Machine-learning estimates

ML-RPBE gives the (101) surface of CuIn in P4/mmm an adsorption energy of O by RPBE of 0.9 eV.

ML-RPBE predicts that the (310) surface of HfTaC2 in Fd-3m has an adsorption energy of H by RPBE of -0.1 eV.

ML-r²SCAN predicts that a (1 0 7)-oriented LiNpCo4Ni8 surface in Pmmn, #59 has an adsorption energy of H2O by r2SCAN of -0.7 eV.

an ML model of the study of adsorption in HSE06+D4 (starting from r2SCAN's structures) predicts that the (001) surface of AlB3C3 in P21/c has an adsorption energy of N by HSE06+D4 of 0.4 eV.

ML-r²SCAN predicts that the (100) surface of Ir3ZnAl2 in P4/mmm has an adsorption energy of NH3 by r2SCAN of -1.1 eV.

ML-RPBE predicts that a (0 1 1)-oriented Nb8O9N7 surface in P1, #1 has an adsorption energy of Cl by RPBE of -0.9 eV.

an ML model of the study of adsorption in HSE06 (starting from r2SCAN's structures) predicts that a (0 0 1)-oriented Fr2GeS4 surface in C2/m, #12 has an adsorption energy of CO by HSE06 of -0.1 eV.

an ML model of the study of adsorption in HSE06+D4 (starting from r2SCAN's structures) predicts that the (110) surface of Ni3Ga in Fm-3m has an adsorption energy of NH3 by HSE06+D4 of -1.0 eV.

an ML model of the study of adsorption in HSE06+D4 (starting from r2SCAN's structures) gives the (0001) surface of Mg3Ga9As11 in R3m an adsorption energy of NH3 by HSE06+D4 of -1.2 eV.

an ML model of the study of adsorption in HSE06+D4 (starting from r2SCAN+rVV10's structures) gives the (0001) surface of Li6Ir2Zn in P-3m1 an adsorption energy of CO by HSE06+D4 of -1.9 eV.

ML-RPBE gives the (011) surface of PtFe in Pnma an adsorption energy of CO by RPBE of -1.0 eV.

ML-r²SCAN predicts that a (1 1 2)-oriented Zr5Al2 surface in C2/m, #12 has an adsorption energy of H by r2SCAN of -1.4 eV.

ML-RPBE predicts that a (1 0 2)-oriented La4CoSb surface in P21/m, #11 has an adsorption energy of O by RPBE of -2.9 eV.

ML-r²SCAN predicts that the (111) surface of TiSi in Cmcm has an adsorption energy of OOH by r2SCAN of 2.4 eV.

an ML model of the study of adsorption in HSE06 (starting from r2SCAN's structures) gives the (210) surface of MoRuP in Pnma an adsorption energy of S by HSE06 of -2.1 eV.

an ML model of the study of adsorption in HSE06 (starting from r2SCAN's structures) gives a (1 3 -1)-oriented ScZrCoNi surface in C2/m, #12 an adsorption energy of C by HSE06 of 1.4 eV.